Ti4ZnSeN2 (P-6m2, hexagonal) was studied in ML-r2SCAN, where its imaginary dielectric function ε_2 (interband only) at 5 eV equals 8.6.
Within ML-r2SCAN, Ti4CoPd3 (P4/mmm, tetragonal) is found to have an imaginary dielectric function ε_2 (interband only) at 5 eV of 10.4.